None of the values below was calculated or measured; each is a machine-learned estimate of what the named method would yield. Some random noise has been added.

For Bi substituting for Si at the buried interface of Ir-covered Si(111) (remark: an idealized interface), the segregation energy (minimum dopant energy over interface sites minus its energy within the semiconductor) at the estimated r²SCAN level of theory is -1.3 eV.
Our estimated r²SCAN estimate of the bulk-to-interface transfer energy (dopant energy at the best interface site minus that in the semiconductor) for the Pt₅Ga₃/SiGe(110) heterointerface hosting Ga substituting for Si (remark: an idealized interface) is about -0.6 eV.
In the estimated r²SCAN description of an extra Sc atom between lattice sites at the junction of Mg and Si(111) (remark: an idealized interface), the segregation energy (final minus initial energy as the dopant leaves the semiconductor interior for the best interface site) is -0.4 eV.
As for the PdSi/Ge(001) heterointerface hosting the O interstitial (remark: an idealized interface), the interfacial segregation energy (energy at the preferred interface site, taking the semiconductor interior as zero) with estimated r²SCAN comes out at about -0.6 eV.
This section concerns a Mn–vacancy defect pair (Mnᵢ–V_{Ge}) in zinc blende SiGe (atomically ordered alloy), whose complex binding energy (neutral defects, isolated defects minus complex) in estimated HSE06 is 3.4 eV.
With estimated HSE06, the pair binding energy (neutral pair from neutral constituents, positive = bound) for the Mn<sub>i</sub>-Te<sub>O</sub> associate in anatase O<sub>2</sub>Ti (I4<sub>1</sub>/amd) is 0.12 eV.
Estimated r²SCAN interface segregation energy for substitutional Be at an interface site in the Be/SiGe(001) stack (remark: an idealized interface): -0.8 eV.
The estimated r²SCAN data give the best-site segregation energy (interface minus semiconductor interior) for Zr₂Ag on Si(001) with the Na_i defect at the interface (remark: an idealized interface) as -1.9 eV.
For reference, the estimated r²SCAN segregation energy (negative when the best interface site is more stable than a site inside the semiconductor) for the Ga (α-gallium)/Si(001) heterointerface hosting Mg substituting for Si (remark: an idealized interface) is about -2.5 eV.
The estimated HSE06 functional places the interstitial detachment energy (cost of moving the added interstitial far from the cluster, all species neutral) for a vacant site bordered by one Be in substitutional positions in Si-I after capturing interstitial Mo at 2.8 eV.
Within estimated r²SCAN, the interfacial segregation energy for a single Na interstitial at the plane of contact between Nb₃Ge and Si(111) (remark: an idealized interface) comes to about -1.8 eV.
